Estimates, from a fitted model

# ML-estimated bulk modulus B [GPa]; ML-estimated formation energy [eV/atom]; ML-estimated Debye temperature [K]
Mn0.75Be0.25As0.968 67 -0.30 330
Cu2F0.01Cl1.99O 33.8 -0.79 230
CoP3O9 42.6 -2.20 470
monoclinic Tb2SiO5 (space group No. 14) 120 -3.71 430
Rb6MoO6 30.1 -1.85 190
Nb3GaV2 179 -0.19 370
Dy2CrCoO6 176 -2.92 430
Sr0.92Ba0.08NiB0.97N0.94 106 -0.82 410
LaAg0.97Zn0.03 49.7 -0.24 160
CdCr2Te4 59 -0.45 190
Nb2Ba5In4 29.6 -0.31 160
Er6AuSe2 74 -1.11 200
Ti2Mo2C3 249 -0.65 660
MgTa2Se6 41.7 -0.97 200
NbVInC 169 -0.41 430
ErV0.08P0.92O4 148 -3.33 490
LaNi4P12 135 -0.53 540
Mn(SeH)2 20.1 -0.38 190
Rb2PtCl4 (space group P4/mmm) 13.4 -1.58 150
LuIn2S4 67 -1.25 230
Ni(BH4)2 19.3 -0.02 360
Ni2Mo3C0.33N0.67 343 -0.19 510
cubic Er2OTeO3 (space group No. 198) 105 -2.97 320
BaGeS3 30.0 -1.37 230